Surrogate-model predictions

compound & symmetry & case & functional & result \\
\hline
SiC & - & vacancy-assisted W on C sites (with V_C) carrying total charge +1, 3C & ML-estimated r2SCAN & rate-limiting migration barrier 5.57 eV \\
C & Fd-3m & 0 state of O on interstitial sites, diamond-cubic & surrogate r2SCAN & activation energy for migration 3.35 eV \\
monoclinic ZrO2 & - & interstitial Nb atoms [+1] & ML-predicted r2SCAN & migration energy 2.66 eV \\